tin/gallium nitride (000-1) stack
functional: ML-DFT-r2SCAN
energy per unit interface area: 1.20 J/m²

Ta2Ni/silicon(100) stack, with interfacial Sn
functional: ML-DFT-r2SCAN
energy per unit interface area: 0.45 J/m²

Hf5Ga3/zinc selenide (001) stack
functional: ML-DFT-r2SCAN
energy per unit interface area: -0.11 J/m²

Y2Au/gallium nitride (0001) stack
functional: ML-DFT-r2SCAN
energy per unit interface area: -0.11 J/m²